Predictions of a model fitted to DFT for known or invented materials (not simulated directly)

an ML model of the bands' velocities (r²SCAN, with PBEsol's spin-orbit correction) run on Ca4Rh7Sn6 in Im-3m finished: r2SCAN plasma frequency = 2.8 eV